Estimates from a network trained on simulations for real and hypothetical materials (not calculations):

Calculations on tetragonal MgN₅Zr₄ (I4/m) with ML-r2SCAN yield a density of states at the Fermi energy of 0.221 per eV per atom. With ML-r2SCAN, we obtain for orthorhombic Au₉Pd₇Re₃Ru₃ (Pmn2₁) a density of states at the Fermi energy of 0.587 per eV per atom. Calculations on tetragonal Co₄Si₂Sr (P4₂/mnm) with ML-r2SCAN yield a density of states at the Fermi energy of 0.571 per eV per atom. Calculations on orthorhombic Mn₃NPd (Cmmm) with ML-r2SCAN yield a density of states at the Fermi energy of 0.372 per eV per atom. With ML-r2SCAN, we obtain for orthorhombic Ag₃AuTi₄ (Pmma) a density of states at the Fermi energy of 0.598 per eV per atom. Calculations on monoclinic Al₆Fe₁₂Hf₅V (P2₁/m) with ML-r2SCAN yield a density of states at the Fermi energy of 0.378 per eV per atom. Calculations on LaRuAs (Pnma) with ML-r2SCAN yield a density of states at the Fermi energy of 0.429 per eV per atom. With ML-r2SCAN, we obtain for tetragonal AuMgNi₂ (I4/mmm) a density of states at the Fermi energy of 0.711 per eV per atom.